These calculated values have been blurred a little, so none is exact

| Formula | System | Functional | Remark | (1+/2+) defect level above the top of the valence band [eV] |
|---|---|---|---|---|
| monoclinic HfO₂ | complex of Hf-site Nb and Hf-site Sr | approximate hybrid DFT (HSE06) | the host may rearrange around Nb_Hf–Sr_Hf(+2); a lower state of Nb_Hf–Sr_Hf(+2) may be missing; the host may rearrange around Nb_Hf–Sr_Hf(+1) | 1.19 |